In place of calculations or measurements, all entries below give a machine-learned model's estimate of what the named method would yield. Some random noise has been added.

In this work, the interface segregation energy for Ca5Si3 on Ge(111) with the P_Ge substitutional defect at the interface (remark: an idealized interface) at the surrogate r²SCAN level is -1.3 eV.
This section concerns an interstitial Au atom at the junction of La5Si3 and Ge(111) (remark: an idealized interface), whose dopant segregation energy (positive if the dopant prefers the semiconductor interior to every interface site) in surrogate r²SCAN is about -3.0 eV.
In the surrogate r²SCAN description of the Mn interstitial at the interface of Cu3Se2 (relaxed from COD 9009856) on Si(100) (remark: an idealized interface), the segregation energy (best interface site versus semiconductor bulk, negative values favour pile-up) is -0.55 eV.
We consider V5Si3 on SiGe(100) with an extra Hf atom between lattice sites at the interface (remark: an idealized interface), for which the surrogate r²SCAN segregation energy (dopant energy at the best interface site minus that inside the semiconductor) is -2.6 eV.
For Zn at an interstitial site at the Si(100) face beneath a layer of HfRh (remark: an idealized interface), the bulk-to-interface segregation energy expected from surrogate r²SCAN is -1.7 eV.
With surrogate r²SCAN, the segregation energy per atom (most stable interface position minus a position inside the semiconductor) for Be substituting for Si placed at the TiIr-on-Si(110) interface (remark: an idealized interface) is about -2.14 eV.
Within the surrogate r²SCAN approximation, the dopant segregation energy for the Pt interstitial at the boundary between Si(110) and a film of PdGa5 (remark: an idealized interface) takes the value about -2.7 eV.
The segregation energy (energy change on moving the dopant from inside the semiconductor to its most stable interface site) that surrogate r²SCAN assigns to Mg at a site normally held by Si located at the Si(100)/CuAl2 (relaxed from COD 9012196) boundary (remark: an idealized interface) is -2.9 eV.
For the segregation energy (final minus initial energy as the dopant leaves the semiconductor interior for the best interface site) of an interstitial Mn atom placed at the TiSi2-on-SiGe(110) interface (remark: an idealized interface), surrogate r²SCAN yields -2.51 eV.
Note on the Ni interstitial at the interface between Sr (fcc) and Ge(100) (remark: an idealized interface): minimum segregation energy (interface minus semiconductor interior, at the most favourable site) with surrogate r²SCAN is -1.1 eV.
Surrogate r²SCAN dopant segregation energy for an extra O atom between lattice sites at the interface of Si(111) with an overlayer of Hf3Si2 (remark: an idealized interface): -2.3 eV.
The predicted interface segregation energy (referenced to the dopant inside the semiconductor, negative if the best interface site attracts it) for ScGe on Si(110) with interstitial Cl at the interface (remark: an idealized interface), using surrogate r²SCAN, is -3.4 eV.
Surrogate r²SCAN segregation energy (energy change on moving the dopant from inside the semiconductor to its most stable interface site) for the Yb/Si(100) interface with a substitutional Sn atom (remark: an idealized interface): -1.1 eV.
For As on a host lattice site at the boundary between Si(110) and a film of Mo3Ge (A15) (remark: an idealized interface), the dopant segregation energy (best interface site relative to the semiconductor interior, negative if the interface is preferred) expected from surrogate r²SCAN is about -0.8 eV.
